formula  symmetry  functional  remark  result
AlSb(001) covered by Hf4CuSi4  -  ML-r2SCAN with HSE06 band edges  this method failed a lab check  n-SBH 0.94 eV
BiSb3S6  R3m  ML-r2SCAN+rVV10  -  incompressibility 36.7 GPa
Zr2Li4RbCs3S8  No. 132  ML-r²SCAN  -  predicted energy band gap 3.04 eV
a-Ta–Sc–O (27.3 at.% Ta, 1.7 at.% Sc and 70.9 at.% O)  -  ML-r2SCAN+rVV10  a learned potential made the glass  elastic modulus (E) 92 GPa